Estimated by a model fitted to DFT

Within surrogate r²SCAN+rVV10, Cmcm YSi(111) on Pnma PtGe(011) is found to have a work per unit area to separate the interface into two free surfaces of 2.05 J/m2.
Within surrogate r²SCAN+rVV10, the cubic C (100)/orthorhombic Gd₃NbO₇ (010) interface is found to have a work per unit area to separate the interface into two free surfaces of 2.7 J/m2.
Within surrogate r²SCAN+rVV10, the D03 Fe₃Si (111)/oP₁₀-CrB₄ (001) interface is found to have a work per unit area to separate the interface into two free surfaces of 4.58 J/m2.
the cubic LaNi₂ (110)/α-NaFeO2-type KBiS₂ (101̄4) interface was studied in surrogate r²SCAN+rVV10 (remark: this method failed a lab check: work of separation), where its work per unit area to separate the interface into two free surfaces equals 2.03 J/m2.